Machine-learning estimates, not calculations

[ML-predicted r2SCAN+rVV10] FeAl6(001)/nickel monoboride (111): work of separation = 2.69 J/m²
[ML-predicted r2SCAN+rVV10] iridium oxide (110)/scandium vanadate (110) (remark: this method failed a lab check: work of separation): work of separation = 1.63 J/m²
[ML-predicted r2SCAN+rVV10] Ti2AlC(0001)/NdPdBi(110) (remark: this method failed a lab check: work of separation): work of separation = 2.76 J/m²
[ML-predicted r2SCAN+rVV10] dititanium nitride (110)/beryllium(10-10): work of separation = 4.37 J/m²
[ML-predicted r2SCAN+rVV10] zinc germanium phosphide (110)/calcium titanate (001): work of separation = 1.04 J/m²
[ML-predicted r2SCAN+rVV10] thorium(111)/lead iodide (0001) [4H polytype] (remark: this method failed a lab check: work of separation): work of separation = 0.78 J/m²
[ML-predicted r2SCAN+rVV10] Immm Nb3B4(101) on C2/m TiO(001): work of separation = 3.31 J/m²
[ML-predicted r2SCAN+rVV10] Zr5Al3C(10-10)/praseodymium scandate (100) (remark: this method failed a lab check: work of separation): work of separation = 2.02 J/m²